Machine-learning estimates for known or invented materials (not first-principles results)

Formula  Symmetry  Case  Functional  Result
MoO3 (100) (Pnma) grown on BaGeF6 (11-20) (R-3m)  -  -  ML-r2SCAN+rVV10  interfacial dipole shift -0.23 eV
GaIn3Se4  P-1  at 300 K  ML-r2SCAN+rVV10  lattice thermal conductivity κl in the c direction 1.39 W/mK
Yb4MgBeH12Pd2  P21/c  -  ML-r²SCAN  Eg (r2SCAN, no SOC) 0.36 eV
Ba2In(OH)S3  R-3m  -  ML-HSE06+D3  net magnetic moment μ 0.000 Bohr magnetons per atom
Ag10Ho9Se6Zn2  P4/m  -  ML-r²SCAN  largest principal plasma frequency 3.61 eV
Fe12Hf3Ta3TiVW4  P-3m1  -  ML-r²SCAN  reflectivity at 550 nm 55.1 %
Ir2RhIn  P21/m  -  ML-r²SCAN  vF,rms 3.76 ×10⁵ m/s
CuGa4Mg3Th5W  P-62m  -  ML-r²SCAN  largest atomic magnetic moment 0.42 Bohr magnetons